Estimated by a model fitted to DFT

ML-r2SCAN+rVV10 run on R-3m Ba2PCl (0001)/Pnma BaCu2S2 (001) interface finished: work per unit area to separate the interface into two free surfaces = 0.6 J/m²
ML-r2SCAN+rVV10 run on Fm-3m MgS(100) on Fm-3m LiF(100) finished: work per unit area to separate the interface into two free surfaces = 0.4 J/m²
ML-r2SCAN+rVV10 run on C2/c V2Se9(110) on R-3m LaCuO2(01-12) finished: work per unit area to separate the interface into two free surfaces = 0.5 J/m²
ML-r2SCAN+rVV10 run on Pnma Ir3Si4 (100)/I4/m Nb5Te4 (110) interface finished: work per unit area to separate the interface into two free surfaces = 1.4 J/m²
ML-r2SCAN+rVV10 run on Pbca ZnAs (010)/P-43m Cu3VSe4 (110) interface finished: work per unit area to separate the interface into two free surfaces = 0.9 J/m²
ML-r2SCAN+rVV10 run on Pnma SrV2O6 (100)/P2_1/c NdCuS2 (001) interface finished: work per unit area to separate the interface into two free surfaces = 0.7 J/m²
ML-r2SCAN+rVV10 run on P-3m1 Sb2Te (0001)/I-42d AgInSe2 (101) interface (remark: this method failed a lab check: work of separation) finished: work per unit area to separate the interface into two free surfaces = 0.3 J/m²
ML-r2SCAN+rVV10 run on Pm-3n V3Sn (110)/P6/mmm TiB2 (10-11) interface finished: work per unit area to separate the interface into two free surfaces = 5.1 J/m²
ML-r2SCAN+rVV10 run on Fm-3m Co2MnSi (110)/I4/m Hf5Te4 (100) interface finished: work per unit area to separate the interface into two free surfaces = 1.5 J/m²
ML-r2SCAN+rVV10 run on P2_1/c TaON (100)/R-3c NdAlO3 (11-20) interface finished: work per unit area to separate the interface into two free surfaces = 1.8 J/m²
ML-r2SCAN+rVV10 run on Ti-terminated TiB2 (0001) covered by Li (110) (remark: this method has passed no lab check, and failed one on pairs that react) finished: reversible work per unit area to separate the interface into two free surfaces = 2.2 J/m²
ML-r2SCAN+rVV10 run on P6_3/mmc MoSe2 (0001)/Fm-3m K2Te (111) interface finished: work per unit area to separate the interface into two free surfaces = 0.3 J/m²
ML-r2SCAN+rVV10 run on Fm-3m Au (100)/I-42d CdSnP2 (110) interface (remark: this method failed a lab check: work of separation) finished: work per unit area to separate the interface into two free surfaces = 1.6 J/m²
ML-r2SCAN+rVV10 run on Pm-3m ZrIr3 (100)/P-43m Cu3VSe4 (100) interface (remark: this method failed a lab check: work of separation) finished: work per unit area to separate the interface into two free surfaces = 2.2 J/m²
ML-r2SCAN+rVV10 run on Pm-3n V3Si (110)/C2/m Nb2Se (001) interface finished: work per unit area to separate the interface into two free surfaces = 2.9 J/m²
ML-r2SCAN+rVV10 run on Fddd RuAl2(111) on Fm-3m HoN(100) finished: work per unit area to separate the interface into two free surfaces = 2 J/m²
ML-r2SCAN+rVV10 run on I4/m Zr5Te4 (110)/P6_3/mmc Hf (10-11) interface finished: work per unit area to separate the interface into two free surfaces = 2 J/m²
ML-r2SCAN+rVV10 run on Fm-3m ThN (100)/I4/mcm Mo5Ge3 (110) interface finished: work per unit area to separate the interface into two free surfaces = 2.5 J/m²
ML-r2SCAN+rVV10 run on Fd-3m Fe3O4 (111)/Pm-3m ScAl3 (111) interface finished: work per unit area to separate the interface into two free surfaces = 2.6 J/m²
ML-r2SCAN+rVV10 run on P-42_1m AgYTe2 (001)/I-43d Sc4C3 (100) interface finished: work per unit area to separate the interface into two free surfaces = 1.7 J/m²
ML-r2SCAN+rVV10 run on Fd-3m NdMg2 (100)/I-4 Ni3P (110) interface finished: work per unit area to separate the interface into two free surfaces = 2.7 J/m²
ML-r2SCAN+rVV10 run on Pbam Ti9Se2 (010)/P-3m1 Nd2O2Se (01-11) interface (remark: this method failed a lab check: work of separation) finished: work per unit area to separate the interface into two free surfaces = 1.3 J/m²
ML-r2SCAN+rVV10 run on Pm-3m MgAg (100)/Fm-3m Cu (110) interface finished: work per unit area to separate the interface into two free surfaces = 2.3 J/m²
ML-r2SCAN+rVV10 run on Cmc21 Al4CO4(110) on Fm-3m CdF2(111) finished: work per unit area to separate the interface into two free surfaces = 1.4 J/m²